# Estimates from a network trained on simulations for materials that may not exist (not first-principles results)

When NaLi2HoBi2 (P-3m1, trigonal) is calculated with ML-DFT-r2SCAN, the electron effective mass along the c axis is 0.65 m_0.
We ran ML-DFT-r2SCAN on LaRhO3 (P1, triclinic) and found that its electron effective mass along the c axis is 1.68 m_0.
We ran ML-r²SCAN+rVV10 on ThTa6SeBr12Cl2 (Cmc21, orthorhombic) and found that its electron effective mass along the c axis is 4.0 m_0.
We ran ML-DFT-r2SCAN on Y2In4Se9 (P-3c1, trigonal) and found that its electron effective mass along the c axis is 0.163 m_0.
When Ce(P2S6)2 (I41/a) is calculated with ML-DFT-r2SCAN, the electron effective mass along the c axis is 25.6 m_0.
We ran ML-DFT-r2SCAN on Ca2NpZn5 (C2/c, monoclinic) and found that its electron effective mass along the c axis is 1.06 m_0.
We ran ML-DFT-r2SCAN on K2ReH9 (P-62m, hexagonal) and found that its electron effective mass along the c axis is 3.2 m_0.
When Zn3Mn2O7 (Cmc21) is calculated with ML-r²SCAN+U, the electron effective mass along the c axis is 1.02 m_0.
When Ba3(BO3)(PO4) (P63mc, hexagonal) is calculated with ML-DFT-r2SCAN, the electron effective mass along the c axis is 0.67 m_0.
When K2LiGaP2 (C2/m, monoclinic) is calculated with ML-r²SCAN+rVV10, the electron effective mass along the c axis is 0.52 m_0.
We ran ML-r²SCAN+rVV10 on C4H12Sb4FeI (P1, triclinic) and found that its electron effective mass along the c axis is 3.6 m_0.
We ran ML-DFT-r2SCAN on TbSi2H5O6 (C2/c, monoclinic) and found that its electron effective mass along the c axis is 0.83 m_0.